Neural-network predictions for materials that may not exist (not first-principles results)

an ML model of the study of adsorption in HSE06 (starting from r2SCAN's structures) run on CsK2Ag3Sb2(10-11) surface (space group R-3m) finished: S adsorption energy (HSE06) = -0.58 eV
an ML model of the study of adsorption in HSE06+D4 (starting from r2SCAN+rVV10's structures) run on AgCo2Sb4(100) surface (space group Fd-3m) finished: S adsorption energy (HSE06+D4) = -0.54 eV
ML-RPBE run on Ta2Be2NiBi2Rh2(10-13) surface (space group P-3m1) finished: E_ads(C) from RPBE = 2.27 eV
an ML model of the study of adsorption in HSE06 (starting from r2SCAN's structures) run on Gd2NCl (space group R-3m), (0001) surface finished: ΔE_ads(OH) at the HSE06 level = -2.09 eV
ML-RPBE run on Nb2VGe2(100) surface (space group P4/mbm) finished: E_ads(N) from RPBE = -1.74 eV
an ML model of the study of adsorption in HSE06 (starting from r2SCAN+rVV10's structures) run on Pu2Co3Si(10-11) surface (space group P6_3/mmc) finished: H adsorption energy (HSE06) = -0.90 eV
ML-RPBE run on Y7LuTi8As7PO8(110) surface (space group P4mm) finished: E_ads(H) from RPBE = -0.67 eV
ML-RPBE run on ZrTi5Cu4(11-2) surface (space group C2/m) finished: E_ads(S) from RPBE = -3.40 eV
an ML model of the study of adsorption in HSE06 (starting from r2SCAN+rVV10's structures) run on Sn3Nb15Se19(10-1) surface (space group P2_1/m) finished: S adsorption energy (HSE06) = -1.28 eV
ML-r2SCAN meta-GGA run on HfZr12C3N6(131) surface (space group Cmcm) finished: DFT-r2SCAN adsorption energy of atomic sulfur = -3.88 eV
ML-RPBE run on Hf6Zr2C(01-15) surface (space group R-3m) finished: E_ads(S) from RPBE = -3.65 eV
ML-r2SCAN meta-GGA run on Hf3GeSi4(011) surface (space group Amm2) finished: H2O adsorption energy (r2SCAN) = -0.71 eV
ML-r2SCAN meta-GGA run on NaGd4S5(110) surface (space group I4/m) finished: DFT-r2SCAN adsorption energy of atomic hydrogen = -0.27 eV
an ML model of the study of adsorption in HSE06 (starting from r2SCAN's structures) run on Ag2HgZrTe4(100) surface (space group I-4) finished: ΔE_ads(CO) at the HSE06 level = -0.34 eV
an ML model of the study of adsorption in HSE06+D4 (starting from r2SCAN's structures) run on Ti5S4(110) surface (space group I4/m) finished: N adsorption energy (HSE06+D4) = -0.88 eV
an ML model of the study of adsorption in HSE06 (starting from r2SCAN's structures) run on Ni2TaMn(110) surface (space group Fm-3m) finished: H adsorption energy (HSE06) = -0.92 eV
an ML model of the study of adsorption in HSE06+D4 (starting from r2SCAN's structures) run on Ti4HfN3 (space group P63/mmc), (10-10) surface finished: E_ads of CO (HSE06+D4) = -3.19 eV
ML-r2SCAN meta-GGA run on Ca6InGa2(031) surface (space group Immm) finished: DFT-r2SCAN adsorption energy of atomic nitrogen = -1.46 eV
an ML model of the study of adsorption in HSE06+D4 (starting from r2SCAN's structures) run on RbCuScS3 (space group Cmcm), (010) surface finished: E_ads of OH (HSE06+D4) = 1.07 eV
ML-RPBE run on RbSc4TiO2Te2 (space group P4/mmm), (001) surface finished: energy of adsorption of H2O (GGA-RPBE) = -0.40 eV
an ML model of the study of adsorption in HSE06 (starting from r2SCAN+rVV10's structures) run on Y3FeGe3(20-1) surface (space group C2/m) finished: ΔE_ads(CO) at the HSE06 level = -1.45 eV
ML-RPBE run on PtIrSi(201) surface (space group Pnma) finished: E_ads(O) from RPBE = 0.43 eV
an ML model of the study of adsorption in HSE06+D4 (starting from r2SCAN's structures) run on Sr3CdSi2(110) surface (space group P2_1/c) finished: O adsorption energy (HSE06+D4) = -1.69 eV
ML-RPBE run on Si3Te4(0001) surface (space group R-3m) finished: E_ads(Cl) from RPBE = 0.41 eV